# Values estimated by a neural network

## I-4 Hg2GeSe4(001) on Pnma SrZrO3(010)
ML-r2SCAN+rVV10 with HSE06 band edges results
valence band offset of the film with respect to the substrate: 1.12 eV

## rhombohedral Th3N4(0001)/tetragonal LuVO4(110) junction
ML-r2SCAN+rVV10 with HSE06 band edges results
valence band offset of the film with respect to the substrate: 3.38 eV

## trigonal Si3N4(10-10)/orthorhombic LaScO3(100) junction
ML-r2SCAN+rVV10 with HSE06 band edges results
valence band offset of the film with respect to the substrate: 1.93 eV

## PbFCl-type BaHBr(001)/tetragonal RbN3(001) junction
ML-r2SCAN+rVV10 with HSE06 band edges results
valence band offset of the film with respect to the substrate: 0.65 eV

## zinc-blende BeTe(100)/rhombohedral Bi2Te3(0001) junction
ML-r2SCAN+rVV10 with HSE06 band edges results
valence band offset of the film with respect to the substrate: 0.88 eV

## Fm-3m SrO(100) on P-62m CaP(10-10)
ML-r2SCAN+rVV10 with HSE06 band edges results
valence band offset of the film with respect to the substrate: -3.12 eV

## F-43m InP(111)B on Fd-3m C(110)
ML-r2SCAN+rVV10 with HSE06 band edges results
valence band offset of the film with respect to the substrate: 0.49 eV

## cubic CaS(100)/tetragonal Ba2ZrO4(110) junction
ML-r2SCAN+rVV10 with HSE06 band edges results
valence band offset of the film with respect to the substrate: 1.15 eV

## rhombohedral NiBr2(0001)/rhombohedral GaF3(10-14) junction
ML-r2SCAN+rVV10 with HSE06 band edges results
valence band offset of the film with respect to the substrate: 5.36 eV

## cubic GaAs(111)B/tetragonal ThOSe(001) junction
ML-r2SCAN+rVV10 with HSE06 band edges results
valence band offset of the film with respect to the substrate: 1.36 eV

## rock-salt MgO(100)/tetragonal FeGa3(101) junction, coincidence cell 2
ML-r2SCAN+rVV10 with HSE06 band edges results
valence band offset of the film with respect to the substrate: -3.13 eV

## cubic CdF2(111)/orthorhombic InPO4(001) junction
ML-r2SCAN+rVV10 with HSE06 band edges results
valence band offset of the film with respect to the substrate: -2.55 eV

## kesterite Cu2ZnGeTe4(001)/hexagonal InGaO3(11-20) junction
ML-r2SCAN+rVV10 with HSE06 band edges results
valence band offset of the film with respect to the substrate: 2.67 eV

## P63/mmc BN(0001) on P42/mnm SnO2(101)
ML-r2SCAN+rVV10 with HSE06 band edges results
valence band offset of the film with respect to the substrate: 1.78 eV

## cubic CeO2(111)/cubic CaO(100) junction
ML-r2SCAN+rVV10 with HSE06 band edges results
valence band offset of the film with respect to the substrate: -1.09 eV

## I-42m Cu2ZnSiTe4(001) on P21/c LaVO4(001)
ML-r2SCAN+rVV10 with HSE06 band edges results
valence band offset of the film with respect to the substrate: 4.07 eV

## rhombohedral B6P(0001)/α-AlAsO4(0001) junction
ML-r2SCAN+rVV10 with HSE06 band edges results
valence band offset of the film with respect to the substrate: 3.17 eV

## orthorhombic SrCaGe(101)/chalcopyrite AgAlTe2(101) junction
ML-r2SCAN+rVV10 with HSE06 band edges results
valence band offset of the film with respect to the substrate: 0.95 eV

## cubic SnF3(100)/cubic ZnSe(110) junction
ML-r2SCAN+rVV10 with HSE06 band edges results
valence band offset of the film with respect to the substrate: -1.96 eV

## cubic Ar(100)/InSe(0001) (P-6m2) junction
ML-r2SCAN+rVV10 with HSE06 band edges results
valence band offset of the film with respect to the substrate: -5.37 eV

## tetragonal PbClF(001)/monoclinic YNbO4(010) junction
ML-r2SCAN+rVV10 with HSE06 band edges results
valence band offset of the film with respect to the substrate: 0.51 eV

## orthorhombic RuAs2(101)/orthorhombic Zn2SnO4(001) [spinel (100)] junction
ML-r2SCAN+rVV10 with HSE06 band edges results
valence band offset of the film with respect to the substrate: 2.20 eV

## rhombohedral YI3(0001)/rhombohedral Bi2Se3(0001) junction
ML-r2SCAN+rVV10 with HSE06 band edges results
valence band offset of the film with respect to the substrate: -0.99 eV

## rhombohedral InSe(0001)/trigonal Ge2As2Te5(0001) junction
ML-r2SCAN+rVV10 with HSE06 band edges results
valence band offset of the film with respect to the substrate: -0.84 eV

## orthorhombic SrCO3(101)/rhombohedral Bi2GeTe4(0001) junction
ML-r2SCAN+rVV10 with HSE06 band edges results
valence band offset of the film with respect to the substrate: -1.83 eV

## antiperovskite Sr3BiN(110)/tetragonal SnO2(110) junction
ML-r2SCAN+rVV10 with HSE06 band edges results
valence band offset of the film with respect to the substrate: 3.51 eV

## cubic KTaO3(100)/hexagonal WSe2(0001) junction
ML-r2SCAN+rVV10 with HSE06 band edges results
valence band offset of the film with respect to the substrate: -1.19 eV

## F-43m BeS(110) on Pnma TcP3(100)
ML-r2SCAN+rVV10 with HSE06 band edges results
valence band offset of the film with respect to the substrate: -1.53 eV

## tetragonal LaOF(100)/monoclinic As2Te3(001) junction
ML-r2SCAN+rVV10 with HSE06 band edges results
valence band offset of the film with respect to the substrate: -2.22 eV

## rhombohedral AlF3(01-12)/trigonal TiS2(0001) junction
ML-r2SCAN+rVV10 with HSE06 band edges results
valence band offset of the film with respect to the substrate: -6.70 eV

## tetragonal MgF2(100)/cubic Ge(110) junction
ML-r2SCAN+rVV10 with HSE06 band edges results
valence band offset of the film with respect to the substrate: -6.86 eV

## rhombohedral Ba2PCl(10-14)/β-PbF2(110) junction
ML-r2SCAN+rVV10 with HSE06 band edges results
valence band offset of the film with respect to the substrate: 3.29 eV